Machine-learning estimates, not calculations

Calculations on the vacancy-Ni pair (V<sub>Ga</sub>–Ni<sub>i</sub>) in wurtzite GaN with surrogate HSE yield a binding energy E<sub>b</sub> for neutral defects (positive if bound) of 3.96 eV.
With estimated HSE, we obtain for the Al-Ti pair (AlGa–TiGa) in GaSb-I a binding energy E<sub>b</sub> for Fermi energy at the valence band edge (positive if bound) of -0.01 eV.
Calculations on Y on Si's site next to interstitial Cu in alpha-quartz SiO2 (P3221) with estimated HSE yield a binding energy E<sub>b</sub> for Y<sub>Si</sub> (q = -1) + Cu<sub>i</sub> (q = +1) → (Y<sub>Si</sub>–Cu<sub>i</sub>) (q = 0) (positive if bound) of 1.65 eV.
With estimated HSE, we obtain for F on O's site next to Na on Cu's site in Cu2O (Pn-3m) a binding energy E<sub>b</sub> for F<sub>O</sub> (q = 0) + Na<sub>Cu</sub> (q = 0) → (F<sub>O</sub>–Na<sub>Cu</sub>) (q = 0) (positive if bound) of 0.47 eV.
With ML-estimated HSE, we obtain for the Si-W pair (SiHf–WHf) in ferroelectric orthorhombic HfO<sub>2</sub> a binding energy E<sub>b</sub> for Si<sub>Hf</sub> (q = -2) + W<sub>Hf</sub> (q = -3) → (Si<sub>Hf</sub>–W<sub>Hf</sub>) (q = -5) (positive if bound) of -0.41 eV.
Calculations on the Ag-Zn pair (AgGa–ZnGa) in β-Ga<sub>2</sub>O<sub>3</sub> (C2/m) with ML-estimated HSE yield a binding energy E<sub>b</sub> for neutral defects (positive if bound) of 0.53 eV.
Calculations on the P-F pair (P<sub>Ga</sub>–F<sub>i</sub>) in CuAu-I ordered InGaAs<sub>2</sub> (alloy in an ordered configuration) with ML-estimated HSE yield a binding energy E<sub>b</sub> for Fermi energy at mid-gap (positive if bound) of 0.78 eV.
Calculations on the Ge-Ta pair (GeZr–TaHf) in monoclinic HfZrO<sub>4</sub> (Pc) (alloy in an ordered configuration) with surrogate HSE yield a binding energy E<sub>b</sub> for Ge<sub>Zr</sub> (q = -2) + Ta<sub>Hf</sub> (q = +1) → (Ge<sub>Zr</sub>–Ta<sub>Hf</sub>) (q = -1) (positive if bound) of 0.5 eV.
Calculations on the S-N pair (S<sub>C</sub>–N<sub>i</sub>) in cubic diamond (C) with ML-HSE yield a binding energy E<sub>b</sub> for neutral defects (positive if bound) of 3.67 eV.
Calculations on C on S's site next to interstitial C in 2H-WS2 (P63/mmc) with ML-HSE yield a binding energy E<sub>b</sub> for Fermi energy at mid-gap (positive if bound) of 4.13 eV.
Calculations on a pair made of interstitial Ni and interstitial vanadium in 2H-WSe<sub>2</sub> with estimated HSE yield a binding energy E<sub>b</sub> for Ni<sub>i</sub> (q = 0) + vanadium<sub>i</sub> (q = 0) → (Ni<sub>i</sub>–vanadium<sub>i</sub>) (q = 0) (positive if bound) of 0.32 eV.
With ML-predicted HSE, we obtain for the Li-Be pair (Li<sub>Al</sub>–Be<sub>i</sub>) in 2H-AlN a binding energy E<sub>b</sub> for Li<sub>Al</sub> (q = -2) + Be<sub>i</sub> (q = 0) → (Li<sub>Al</sub>–Be<sub>i</sub>) (q = -2) (positive if bound) of 0.63 eV.